{"formula": "Ta(110) on TiSi(110) (FeB structure)", "xc": "ML-r2SCAN+rVV10", "remark": "this method failed a lab check", "interfacial cleavage energy [J/m²]": 3.85}
{"formula": "La(111) on Na2O(111) (antifluorite structure)", "xc": "ML-r2SCAN+rVV10", "remark": "this method failed a lab check", "interfacial cleavage energy [J/m²]": 0.75}
{"formula": "TiAl(101)/SiC(11−20) (4H structure)", "xc": "ML-r2SCAN+rVV10", "remark": "this method failed a lab check", "interfacial cleavage energy [J/m²]": 3.33}
{"formula": "Bi(0001)/NaF(110) (rock salt type)", "xc": "ML-r2SCAN+rVV10", "remark": "this method failed a lab check", "interfacial cleavage energy [J/m²]": 0.24}
{"formula": "Cu(001)/B-terminated HfB2(0001) (aluminium diboride type)", "xc": "ML-r2SCAN+rVV10", "remark": "this method failed a lab check", "interfacial cleavage energy [J/m²]": 4.21}
{"formula": "Al(001)/Ti5Si3(10−10) (Mn5Si3 type)", "xc": "ML-r2SCAN+rVV10", "remark": "this method failed a lab check", "interfacial cleavage energy [J/m²]": 2.83}
{"formula": "Al(111)/V2C(111) (ζ-Fe2N type)", "xc": "ML-r2SCAN+rVV10", "remark": "this method failed a lab check", "interfacial cleavage energy [J/m²]": 3.15}
{"formula": "La(111)/LaAlO3(11−20) (rhombohedral perovskite type)", "xc": "ML-r2SCAN+rVV10", "remark": "this method failed a lab check", "interfacial cleavage energy [J/m²]": 1.63}
{"formula": "Ce(001) on Ti-ended Ti5Si3(10−11) (Mn5Si3 structure)", "xc": "ML-r2SCAN+rVV10", "remark": "this method failed a lab check", "interfacial cleavage energy [J/m²]": 2.91}
{"formula": "Ir(111)/Ti-terminated Ti5Si3(0001) (Mn5Si3 type)", "xc": "ML-r2SCAN+rVV10", "remark": "this method failed a lab check", "interfacial cleavage energy [J/m²]": 5.09}
{"formula": "Ni(111) on YTaO4(010) (M′-fergusonite structure)", "xc": "ML-r2SCAN+rVV10", "remark": "this method failed a lab check", "interfacial cleavage energy [J/m²]": 0.92}
{"formula": "Tl(0001) on MoN(10−10) (δ-MoN structure)", "xc": "ML-r2SCAN+rVV10", "remark": "this method failed a lab check", "interfacial cleavage energy [J/m²]": 1.03}